Estimated by a model fitted to DFT

Pm-3m FeCo(110) on P63/mmc PdTe(10-10) was studied in ML-predicted r²SCAN+rVV10, where its work of separation equals 2.2 J/m².
a LaRu2(111)/SrF2(111) junction was studied in ML-predicted r²SCAN+rVV10 (remark: this method failed a lab check: work of separation), where its work of separation equals 0.6 J/m².